At the ML-DFT (r2SCAN) level, Hf2Ti3 (C2/c) shows a rms Fermi velocity of 2.4 ×10⁵ m/s.